Surrogate-model predictions

At the ML-estimated HSE06 level, a complex of one W atom in place of a host C atom and substitutional B on the C site at nearest-neighbour separation in diamond shows a binding energy at E_F = the conduction band's bottom of 0 eV.

According to ML-predicted HSE06, Sb on the Sn site beside I at an O site in α-SnO (space group P4/nmm) has a binding energy, neutral complex from neutral partners of -0.38 eV.

At the ML-predicted HSE06 level, the Cl_As-V_Ga pair in zinc-blende GaAs shows a binding energy of the complex formed via Cl_As(+2) + v_Ga(-2) → Cl_As–v_Ga(0) of 2.27 eV.

According to ML-HSE06, S on F's site next to Y on Ca's site in CaF2 (space group Fm-3m) has a pair binding energy at total charge 0 of 1.08 eV.

At the ML-estimated HSE06 level, an extra, interstitial F atom beside K on the Zr site in monoclinic ZrO2 (space group P21/c) shows a pair binding energy for a Fermi level at the conduction band's bottom of 0.32 eV.

According to ML-estimated HSE06, Co at a Si site paired with Sn at a Si site in 4H-SiC has a Fermi-level-dependent binding energy at the valence band's top of 0.12 eV.

According to ML-estimated HSE06, a nearest-neighbor pair of silicon in place of one boron atom and cadmium on the boron site in cubic BN has a Fermi-level-dependent binding energy at the valence band's top of -0.13 eV.

According to estimated HSE06, a complex of the Fe interstitial and a single Cl interstitial at nearest-neighbour separation in β-Ga2O3 has a defect-pair binding energy for Cl_i(-1) + Fe_i(+1) → Cl_i–Fe_i(0) of 0.81 eV.

At the ML-predicted HSE06 level, a B atom occupying a Zn site next to interstitial H in zinc-blende ZnS shows a binding energy at E_F = the valence band's top of 0.17 eV.

According to ML-estimated HSE06, interstitial Cu paired with a Cu atom at an interstitial site in 2H-MoS2 (space group P63/mmc) has a binding energy (positive if they attract) (Cu_i(0) + Cu_i(0) → Cu_i–Cu_i(0)) of 0.88 eV.

According to estimated HSE06, the nearest-neighbour configuration of Na on the Al sublattice and a single Fe interstitial in zinc-blende AlAs has a binding energy (positive if they attract) (Na_Al(-2) + Fe_i(0) → Na_Al–Fe_i(-2)) of 0.3 eV.

At the estimated HSE06 level, an extra Ni atom between lattice sites immediately neighbouring the Co interstitial in anatase TiO2 shows a binding energy (positive if they attract) (Co_i(+1) + Ni_i(+1) → Co_i–Ni_i(+2)) of -0.07 eV.